formula  space group  functional  reflectivity (633 nm) [%]
Sc5Ag2Te5Se  R3m  ML-r2SCAN+rVV10  32
PtPdSn4  P4/mmm  ML-DFT-r2SCAN  62
LaEr2Zn  P4/mmm  ML-DFT-r2SCAN  58
CaInBi4Sb3P12  P-42m  ML-r2SCAN+rVV10  47